Estimated by a model fitted to DFT

| Crystal | Method | Remark | Ideal work of separation (W$_{sep}$) [J/m2] |
|---|---|---|---|
| zirconium monotelluride (11$\bar{2}$0) [P$\bar{6}$m2] on top of nickel disilicide (111) [Fm$\bar{3}$m] | ML-r2SCAN+rVV10 | - | 1.97 |
| erbium arsenide (100) [Fm$\bar{3}$m] on top of germanium selenide (001) [Pnma] | ML-r2SCAN+rVV10 | this method failed a lab check: work of separation | 0.49 |